Compound  Method  Remark  Work of separation W_sep [J/m²]
P63/mmc Cd(10-10) on P63/m Ti3Se4(10-10)  ML-r2SCAN+rVV10  this method failed a lab check  1.10